Surrogate-model predictions

Within ML-predicted HSE06, substitutional magnesium on the aluminum site next to substitutional indium on the aluminum site in corundum (Al2O3) (remark: shallow levels aren't counted) is found to have a transition level ε(+2/+1) measured from the VBM of 0.05 eV. An interstitial nitrogen atom next to substitutional nitrogen on the oxygen site in monoclinic HfO2 was studied in surrogate HSE06 (remark: shallow levels aren't counted), where its transition level ε(+2/+1) measured from the VBM equals 2.11 eV. Substitutional platinum on the silicon site next to substitutional boron on the carbon site in 3C-SiC in F-43m was studied in ML-HSE06 (remark: shallow levels aren't counted), where its transition level ε(0/-1) measured from the VBM equals 1.23 eV.